{"formula": "nickel (Ni)", "case": "isolated Ge solute atom", "xc": "ML-DFT-r2SCAN", "heat of solution from its element [eV]": -0.78}